# Output of a DFT surrogate for possibly hypothetical materials (not first-principles results)

[ML-DFT-r2SCAN] MgFe2SnN4 (Pc): shear modulus = 65 GPa
[ML-DFT-r2SCAN] RuY in contact with amorphous HfSiO4, with 4.5 O/nm² at the interface (remark: a learned potential made the glass): unrelaxed work of separation = 2.31 J/m²
[ML-r2SCAN with HSE06 band edges] LiNbO2 (R3m), F on O's site, in the growth that favours it most (remark: further charges may be stable): formation energy with Fermi level in mid gap = 2.23 eV
[ML-DFT-r2SCAN] CaGdAlHfO6 (P-1), (-112) surface: ionization potential = 6.30 eV
[ML-DFT-r2SCAN] Ca3CrSe5 (P63/mcm), (11-22) surface: surface energy = 0.53 J/m²
[ML-DFT-HSE06] MnCl2 (P-3m1): electronic permittivity = 3.15
[ML-DFT-r2SCAN] Li3NbSe4 (P-43m): mean electron mass = 2.08 electron masses
[ML-DFT-r2SCAN] Li8Pr7Se10 (Cm): bulk modulus = 54 GPa
[ML-r2SCAN with HSE06's shift] amorphous Si22.4Mg22.4O31.5N23.8 (remark: a learned potential made the glass; this method failed a lab check): estimated Tauc gap = 4.70 eV
[ML-r2SCAN+rVV10] tetragonal Bi2O2Se(103) with a bcc Li(100) overlayer (remark: this method failed a lab check): work of separation = 1.98 J/m²
[ML-r2SCAN+rVV10 with HSE06 band edges] Zn(0001)–Bi2Te3 monolayer interface (remark: this method failed a lab check): electron barrier = -0.67 eV
[ML-r2SCAN+rVV10] Fm-3m LaH2(111) on R-3m Pt2Te3(0001) (remark: this method failed a lab check): work of separation = 1.17 J/m²